Surrogate-model predictions

Calculations on S replacing N next to the C interstitial in wurtzite gallium mononitride (P63mc, hexagonal) with ML-estimated HSE (remark: shallow levels aren't counted) yield a (+1/+2) level's depth below the conduction band minimum of 2.08 eV.